# Approximate values from a learned model for materials that may not exist (not first-principles results)

| crystal | space group | functional | remark | result |
|---|---|---|---|---|
| CaEr<sub>2</sub>BeO<sub>5</sub> (100) | Pna2<sub>1</sub> | ML-RPBE | - | DFT-RPBE CO adsorption energy -0.67 eV |
| HfW<sub>2</sub>O<sub>8</sub> | C2/m | ML-r2SCAN+rVV10 | - | mean κ<sub>lat</sub> at 300 K with no phonon–isotope scattering (r2SCAN phonon BTE) 3.3 W/mK |
| Ir (111) deposited on Bi<sub>2</sub>O<sub>3</sub> (−101) | - | ML-r2SCAN+rVV10 with HSE06 band edges | - | n-type Schottky barrier 1.83 eV |
| two-layer TaCoSe<sub>4</sub> slab | - | ML-r2SCAN+rVV10 | this method failed a lab check | reversible work of separation per unit interface area 0.345 J/m² |